# Values estimated by a neural network for materials that may not exist

Compound	Symmetry	Theory	Remark	Result
amorphous (Al₂O₃)₀.₅₀₅(P₂O₅)₀.₃₆₄(HfO₂)₀.₁₃₁	-	ML-r2SCAN with HSE06's shift	a learned potential made the glass; this method failed a lab check	estimated Tauc gap 6.6 eV
Al₇ZnAsP	P6̄m2	ML-DFT (PBEsol)	-	resistivity at 300 K 12 μΩ cm